Estimated by a model fitted to DFT

{"compound": "Hf0.5Zr0.5O2 in hafnia's polar orthorhombic form, with Hf and Zr in alternate (001) planes", "system": "complex of Co at an interstitial site and substitutional W on the Hf site at nearest-neighbour separation", "method": "ML-predicted HSE06", "remark": "shallow levels aren't counted", "energy of the +1/0 transition above the valence band top [eV]": 4.14}
{"compound": "wurtzite GaN", "system": "single P atom replacing N paired with a single Mn atom replacing Ga at nearest-neighbour distance", "method": "surrogate HSE06", "remark": "shallow levels aren't counted", "transition level above valence band (+1/0) [eV]": 1.03}
{"compound": "monoclinic Ga2O3", "system": "boron atom occupying a gallium site next to zinc substituting for gallium", "method": "estimated HSE06", "remark": "shallow levels aren't counted", "0/-1 transition level relative to the CBM (downward) [eV]": 2.93}
{"compound": "polar orthorhombic HfO2", "space_group": "Pca21", "system": "first-neighbour pair formed by Ta on the Hf sublattice and Lu on the Hf sublattice", "method": "estimated HSE06", "neutral complex dissociation energy [eV]": 4.35}
{"compound": "4H-SiC", "system": "Co at an interstitial site with a single O interstitial as its nearest neighbour", "method": "estimated HSE06", "energy released by the reaction Co_i(+1) + O_i(0) → Co_i–O_i(+1) [eV]": 1.06}
{"compound": "hafnon, HfSiO4", "system": "substitutional lanthanum on the hafnium sublattice paired with manganese in place of one silicon atom", "method": "surrogate HSE06", "remark": "shallow levels aren't counted", "-3/-4 thermodynamic level below the CBM [eV]": 0.24}
{"compound": "α-quartz SiO2", "space_group": "P3221", "system": "Cu_i defect immediately neighbouring one Li atom in an interstitial position", "method": "ML-HSE06", "fixed-charge binding energy for Cu_i(-1) + Li_i(-1) → Cu_i–Li_i(-2) [eV]": -0.05}
{"compound": "InGaZnO4", "space_group": "P2/m", "system": "interstitial Fe next to interstitial vanadium (V, which isn't a vacancy), an ordered alloy", "method": "estimated HSE", "complex binding energy for Feᵢ (q = +1) + vanadiumᵢ (q = +1) ⇌ (Feᵢ-vanadiumᵢ) (q = +2) (positive if bound) [eV]": 0.26}
{"compound": "monoclinic ZrO2", "space_group": "P21/c", "system": "F_i interstitial beside an indium atom occupying a zirconium site", "method": "ML-predicted HSE06", "fixed-charge binding energy (q = -2) [eV]": -0.02}
{"compound": "SiGe, ordered as zinc blende (the real alloy is random)", "system": "first-neighbour pair formed by a single N interstitial and Al on the Ge sublattice", "method": "ML-estimated HSE06", "binding energy for E_F pinned at mid-gap [eV]": 0.63}
{"compound": "α-Al2O3", "system": "complex of lithium on the aluminum site and nitrogen on the oxygen site", "method": "ML-predicted HSE06", "remark": "shallow levels aren't counted", "+1/0 thermodynamic level below the CBM [eV]": 5.98}
{"compound": "ceria (CeO2)", "space_group": "Fm-3m", "system": "In on Ce's site next to Li on Ce's site", "method": "ML-HSE06", "remark": "shallow levels aren't counted", "transition level above valence band (-2/-4) [eV]": 1.73}
{"compound": "B1 MgO", "system": "Fe_i-H_i pair", "method": "estimated HSE06", "remark": "shallow levels aren't counted", "E(0/-1) − E_VBM [eV]": 5.71}
{"compound": "wurtzite AlN", "system": "interstitial Mn directly beside an interstitial H atom", "method": "estimated HSE06", "neutral binding energy [eV]": 2.37}
{"compound": "ZrSiO4", "system": "interstitial Sn with charge 0, zircon-type", "method": "estimated HSE06", "diffusion barrier [eV]": 0.39}
{"compound": "zinc-blende CdTe", "space_group": "F-43m", "system": "complex of lanthanum on the cadmium site and a La_Cd substitution", "method": "ML-HSE06", "fixed-charge binding energy for La_Cd(+1) + La_Cd(+1) → La_Cd–La_Cd(+2) [eV]": -0.25}
{"compound": "β-Si3N4", "system": "B interstitial in charge state +3", "method": "ML-estimated r2SCAN", "migration enthalpy [eV]": 0.71}
{"compound": "molybdenite (MoS2)", "space_group": "P63/mmc", "system": "substitutional Ca on the Mo sublattice paired with Ti in place of one Mo atom", "method": "ML-predicted HSE06", "remark": "shallow levels aren't counted", "ε(-2/-3) referenced to the valence band edge [eV]": 1.38}
{"compound": "cubic Y2O3", "space_group": "Ia-3", "system": "nearest-neighbor pair of zinc substituting for yttrium and silicon replacing an yttrium atom", "method": "ML-estimated HSE06", "remark": "shallow levels aren't counted", "E(0/-2) − E_VBM [eV]": 4.84}
{"compound": "BeO", "system": "interstitially diffusing As in charge state +3, wurtzite", "method": "ML-estimated HSE06", "long-range migration barrier [eV]": 2.34}
{"compound": "cubic In2O3", "system": "Li_In-F_i pair", "method": "ML-predicted HSE06", "binding energy evaluated at the conduction band's bottom [eV]": -0.57}
{"compound": "TiC", "system": "Sb_Ti–V_Ti pair, rock-salt", "method": "estimated r2SCAN", "activation energy for migration [eV]": 5.08}
{"compound": "h-BN", "space_group": "P63/mmc", "system": "Hf on B's site next to Mn on B's site", "method": "surrogate HSE06", "remark": "shallow levels aren't counted", "(0/-1) level measured from the valence band maximum [eV]": 4.48}
{"compound": "B4 ZnO", "system": "substitutional Cd on the Zn site and one Ni atom in an interstitial position on neighbouring sites", "method": "ML-predicted HSE06", "remark": "shallow levels aren't counted", "+2/+1 ionization level above the VBM [eV]": 0.89}
{"compound": "silicon", "system": "Cu_i defect next to substitutional S on the Si site", "method": "estimated HSE06", "remark": "shallow levels aren't counted", "transition level above valence band (+1/0) [eV]": 0.83}
{"compound": "germanium", "system": "Be_Ge-C_Ge complex", "method": "estimated HSE06", "binding energy (positive if they attract) (between neutral defects) [eV]": 0.05}
{"compound": "zinc-blende GaSb", "system": "extra Li atom between lattice sites immediately neighbouring an extra H atom between lattice sites", "method": "ML-estimated HSE06", "binding energy with the Fermi level at the valence band's top [eV]": -0.08}
{"compound": "rutile SnO2", "system": "Si_Sn substitutional defect with one Al atom in place of a host Sn atom as its nearest neighbour", "method": "estimated HSE06", "complex binding energy with E_F at the conduction band's bottom [eV]": 0.07}
{"compound": "zinc-blende InP", "space_group": "F-43m", "system": "W_In-V_In complex", "method": "estimated HSE06", "binding energy of the pair in charge state 0 [eV]": 2.08}
{"compound": "rutile TiO2", "system": "P_Ti-H_i complex", "method": "ML-predicted HSE06", "stabilization energy of the pair in P_Ti(+1) + H_i(+1) → P_Ti–H_i(+2) [eV]": 0.25}
{"compound": "tetragonal SrTiO3", "system": "nearest-neighbour configuration of substitutional Se on the O site and a single Sc atom replacing Sr", "method": "surrogate HSE06", "binding energy of the pair in charge state +3 [eV]": 0.36}